Properties predicted by machine learning for possibly hypothetical materials

Task: estimate the ML-r²SCAN result for tetragonal CoSe2U [P4/nmm].
Answer: R at λ = 450 nm 32.1 %

Q: What does ML-r2SCAN+rVV10 give for Mg10I5Br9F6 [R3]?
A: The predicted minimum direct band gap with spin-orbit coupling is 4.00 eV.